Neural-network predictions (not simulated directly).

FeLaGe2O7 (space group P21/c) (at T = 300 K) was studied in ML-r2SCAN+U, where its lattice thermal conductivity κ_pure of isotopically pure material equals 4.0 W m-1 K-1.
Within ML-r2SCAN, V3CuO8 (space group Pbam) is found to have an average lattice thermal conductivity κL at room temperature without isotope scattering (Boltzmann transport equation, r2SCAN) of 3.7 W m-1 K-1.
Within ML-r2SCAN, Al2ZnSrS5 (space group Cc) (temperature: 300) is found to have an average lattice thermal conductivity κL at room temperature without isotope scattering (Boltzmann transport equation, r2SCAN) of 1.21 W m-1 K-1.
IrAsS (space group Pca21) (at T = 300 K) was studied in ML-r2SCAN, where its lattice thermal conductivity κ_pure of isotopically pure material equals 35 W m-1 K-1.
Within ML-r2SCAN+rVV10, MgAcGeCl (space group R-3m) (at T = 300 K) is found to have a lattice thermal conductivity κ_pure of isotopically pure material of 3.6 W m-1 K-1.
Within ML-r2SCAN, Ba3SrGa4F20 (space group Amm2) (at 300 K) is found to have a lattice thermal conductivity κ_pure of isotopically pure material of 1.12 W m-1 K-1.
SnPtTi (space group F-43m) (at T = 300 K) was studied in ML-r2SCAN, where its lattice thermal conductivity κ_pure of isotopically pure material equals 18.3 W m-1 K-1.
Within ML-r2SCAN+U, GaCdSbO4 (space group Imma) (at T = 300 K) is found to have a lattice thermal conductivity κ_pure of isotopically pure material of 4.3 W m-1 K-1.